At the ML-HSE06 level, Cs10TaAs14O3SI2 [P1] shows an estimated energy band gap of 1.54 eV.
According to ML-HSE06, Pr3RuO7 [Amm2] (remark: 4f levels left out) has an estimated energy band gap of 2.44 eV.
At the ML-HSE06 level, Ti4GeC3 [P6_3/mmc] shows an estimated energy band gap of 0.00 eV.
According to ML-HSE06, LuYCl6 [Fdd2] has an estimated energy band gap of 6.13 eV.
According to ML-HSE06, C12H14Br2N2Zn [C2/c] has an estimated energy band gap of 4.29 eV.
According to ML-HSE06, C15H10N2O [P-1] has an estimated energy band gap of 3.00 eV.
At the ML-HSE06 level, AgAc3GeTe3 [I4132] shows an estimated energy band gap of 0.66 eV.
According to ML-HSE06, Th3Si2Se [Immm] has an estimated energy band gap of 0.00 eV.
According to ML-HSEsol, InS [Pnnm] has an estimated energy band gap of 1.99 eV.
According to ML-HSE06, YLuO2(O2) [Cm] has an estimated energy band gap of 5.85 eV.
According to ML-G0W0 with spin-orbit coupling, TiGePd7Se7O24 [C2] has an estimated energy band gap of 2.45 eV.
According to ML-HSE06, Ag2WO3(SeO3) [Pnma] has an estimated energy band gap of 3.72 eV.
At the ML-HSE06 level, BaPdSiO5 [P2_1/m] shows an estimated energy band gap of 1.74 eV.
According to ML-HSE06, C7H15ClN2O4 [P2_1] has an estimated energy band gap of 6.32 eV.
According to ML-HSE06, SrAgTeBr [R-3m] has an estimated energy band gap of 2.48 eV.
According to ML-HSE06, LiRaBO3 [Cc] has an estimated energy band gap of 5.53 eV.
At the ML-HSE06 level, Ca4Ga6O12S [I-43m] shows an estimated energy band gap of 4.35 eV.
According to ML-HSE06, BaCa8Ni7Pt16O48 [C2/c] has an estimated energy band gap of 3.01 eV.
According to ML-HSE06, Li2SnO3 [Ama2] has an estimated energy band gap of 4.30 eV.
At the ML-HSE06 level, Cs2InMnBr6 [Fm-3m] shows an estimated energy band gap of 0.15 eV.
According to ML-HSE06, Rb5KBr6 [C2/m] has an estimated energy band gap of 5.57 eV.
At the ML-HSE06 level, Li3Cr3S8 [R-3m] shows an estimated energy band gap of 0.00 eV.
At the ML-HSE06 level, NaCu2AuS2 [R3m] shows an estimated energy band gap of 2.20 eV.
According to ML-HSE06, La2UO6 [Immm] has an estimated energy band gap of 3.17 eV.
At the ML-HSE06 level, Ba2MgZrO6 [R-3m] shows an estimated energy band gap of 0.72 eV.
At the ML-HSE06 level, H27C28N6 [P-1] shows an estimated energy band gap of 1.14 eV.
At the ML-HSE06 level, Ta3Ni7Te2 [P-4m2] shows an estimated energy band gap of 0.00 eV.
According to ML-DD-RSH-CAM with spin-orbit coupling, MgIn2GeN4 [I-42m] has an estimated energy band gap of 2.31 eV.
According to ML-DD-r2SCANH with spin-orbit coupling, Ba4Eu2Zn3B6S18 [Pm] has an estimated energy band gap of 3.01 eV.
At the ML-HSE06 level, Mn3Hf3Sb2O16 [Cm] shows an estimated energy band gap of 2.41 eV.
At the ML-HSE06 level, Ag2AsS3F [C2/c] shows an estimated energy band gap of 1.88 eV.
At the ML-HSE06 level, KH7Zr3O3 [P321] shows an estimated energy band gap of 2.73 eV.